Values estimated by a neural network for possibly hypothetical materials:

ML-r2SCAN run on ZrGa₂ (space group I4₁/amd), (Ga_Zr + Zr_Ga) defect complex, charge: 0 finished: total energy change on exchanging the positions of two nearby atoms = 2.56 eV
ML-r2SCAN run on BaNd₂BeO₅ (space group P2₁/c), (Ba_Be + Be_Ba) defect complex, charge: 0 finished: total energy change on exchanging the positions of two nearby atoms = 5.04 eV
ML-r²SCAN+U run on CrBi6MoCl6O12 (space group P1), Bi and Mo on each other's sites, charge: 0 finished: total energy change on exchanging the positions of two nearby atoms = 1.84 eV
ML-r2SCAN run on Ca3Ga2N4 (space group C2/c), Ca and Ga on each other's sites, charge: 0 finished: total energy change on exchanging the positions of two nearby atoms = 3.39 eV
ML-r2SCAN run on TiCr₂NiBi₂S₁₀ (space group Imm2), (Ni_S + S_Ni) defect complex, charge: 0 finished: total energy change on exchanging the positions of two nearby atoms = 1.72 eV
ML-r²SCAN+U run on V3O7 (space group I212121), O and V on each other's sites, charge: 0 finished: total energy change on exchanging the positions of two nearby atoms = 5.59 eV
ML-r2SCAN run on Ta2MoO7 (space group Pnna), Ta and Mo on each other's sites, charge: 0 finished: total energy change on exchanging the positions of two nearby atoms = 0.12 eV
ML-r2SCAN run on Rh₂MnGa (space group P1), (Ga_Mn + Mn_Ga) defect complex, charge: 0 finished: total energy change on exchanging the positions of two nearby atoms = 0.15 eV
ML-r2SCAN run on ScAl₃ (space group R-3m), (Al_Sc + Sc_Al) defect complex, charge: 0 finished: total energy change on exchanging the positions of two nearby atoms = 2.48 eV
ML-r2SCAN run on InSnBi (space group P6₃/mmc), (In_Bi + Bi_In) defect complex, charge: 0 finished: total energy change on exchanging the positions of two nearby atoms = 0.13 eV
ML-r2SCAN run on V3P (space group Pm-3n), P and V on each other's sites, charge: 0 finished: total energy change on exchanging the positions of two nearby atoms = 3.29 eV
ML-r2SCAN run on Na₂YF₅ (space group Cmcm), (Y_Na + Na_Y) defect complex, charge: 0 finished: total energy change on exchanging the positions of two nearby atoms = 1.12 eV
ML-r2SCAN run on MnP₃S₆ (space group P6₃22), (Mn_P + P_Mn) defect complex, charge: 0 finished: total energy change on exchanging the positions of two nearby atoms = 1.68 eV
ML-r²SCAN+U run on BiPtO₄ (space group P2/m), (Pt_Bi + Bi_Pt) defect complex, charge: 0 finished: total energy change on exchanging the positions of two nearby atoms = 1.30 eV
ML-r2SCAN run on LaSi₇Au₄ (space group Fm-3m), (Au_Si + Si_Au) defect complex, charge: 0 finished: total energy change on exchanging the positions of two nearby atoms = 0.80 eV
ML-r2SCAN run on CaAg₉Al₂ (space group I4₁/amd), (Ca_Ag + Ag_Ca) defect complex, charge: 0 finished: total energy change on exchanging the positions of two nearby atoms = 1.00 eV
ML-r2SCAN run on Hf₄CN₃ (space group Pm-3m), (C_N + N_C) defect complex, charge: 0 finished: total energy change on exchanging the positions of two nearby atoms = -0.11 eV
ML-r2SCAN run on Ta₁₀Ge₆C (space group P-4m2), (Ge_Ta + Ta_Ge) defect complex, charge: 0 finished: total energy change on exchanging the positions of two nearby atoms = 3.07 eV
ML-r2SCAN run on Fe₅CoGa₂ (space group Pn-3m), (Co_Fe + Fe_Co) defect complex, charge: 0 finished: total energy change on exchanging the positions of two nearby atoms = -0.05 eV
ML-r²SCAN+rVV10 run on Cu₂AuTe₃ (space group C2/m), (Cu_Au + Au_Cu) defect complex, charge: 0 finished: total energy change on exchanging the positions of two nearby atoms = 0.16 eV
ML-r²SCAN+U run on VGeO(PO₄)₂ (space group P4/ncc), interchange of one Ge atom and one V atom, charge: 0 finished: total energy change on exchanging the positions of two nearby atoms = 2.49 eV
ML-r2SCAN run on Ca2Nb2O7 (space group Cmcm), Ca and Nb on each other's sites, charge: 0 finished: total energy change on exchanging the positions of two nearby atoms = 2.24 eV
ML-r2SCAN run on Sr₃Cr₂O₆ (space group I4/mmm), (Sr_Cr + Cr_Sr) defect complex, charge: 0 finished: total energy change on exchanging the positions of two nearby atoms = 4.34 eV
ML-r2SCAN run on CaCu2 (space group P63/mmc), Cu and Ca on each other's sites, charge: 0 finished: total energy change on exchanging the positions of two nearby atoms = 1.89 eV
ML-r2SCAN run on Cu₆In₅ (space group C2/c), (Cu_In + In_Cu) defect complex, charge: 0 finished: total energy change on exchanging the positions of two nearby atoms = 0.86 eV
ML-r²SCAN+rVV10 run on (H3O)2MgZr2(SeO4)6·2H2O (space group P1), Mg and Zr on each other's sites, charge: 0 finished: total energy change on exchanging the positions of two nearby atoms = 0.58 eV
ML-r2SCAN run on Zr₃TiSb₄ (space group Pm-3m), (Ti_Zr + Zr_Ti) defect complex, charge: 0 finished: total energy change on exchanging the positions of two nearby atoms = 0.03 eV
ML-r2SCAN run on Ca3Ga2Sn3O12 (space group Ia-3d), Ga and Sn on each other's sites, charge: 0 finished: total energy change on exchanging the positions of two nearby atoms = 0.78 eV
ML-r2SCAN run on Y₂Ru₂Zn₁₅ (space group R-3m), (Y_Ru + Ru_Y) defect complex, charge: 0 finished: total energy change on exchanging the positions of two nearby atoms = 2.28 eV
ML-r²SCAN+rVV10 run on CoTe (space group Fm-3m), (Co_Te + Te_Co) defect complex, charge: 0 finished: total energy change on exchanging the positions of two nearby atoms = 4.24 eV
ML-r2SCAN run on NdPdCd (space group P-62m), (Pd_Cd + Cd_Pd) defect complex, charge: 0 finished: total energy change on exchanging the positions of two nearby atoms = 0.84 eV
ML-r2SCAN run on Mg2ZnIn (space group P4/mmm), In and Zn on each other's sites, charge: 0 finished: total energy change on exchanging the positions of two nearby atoms = 0.06 eV